A fitted model's guesses for possibly hypothetical materials (not simulated directly)

Formula	Symmetry	System	Method	Remark	Result
Sr$_{10}$Cu$_{3}$P$_{37}$(001) surface	P2$_{1}$/c, monoclinic	from the bulk band edges	ML-r²SCAN	-	valence band maximum below the vacuum level 4.56 eV
CaRaBeH$_{2}$	I4mm, tetragonal	-	ML-r²SCAN	-	modulus of rigidity 16.2 GPa
Ti14B14TeO50	Fd-3m	-	ML-HSE	without LO-TO splitting	ω$_{max}$(Γ) 1184 cm^-1
ordered Mg$_{0.6}$Cd$_{0.4}$O	R-3m, rhombohedral	-	ML-HSE	-	predicted E$_{g}$ 3.11 eV